O$_{7}$Rb$_{2}$Se$_{2}$ [C2/c] was studied in ML-r²SCAN and HSE06, where its static ε$_{r}$ equals 5.69. Within ML-r²SCAN, Na$_{6}$O$_{6}$Te [Pmma] is found to have a static ε$_{r}$ of 7.9.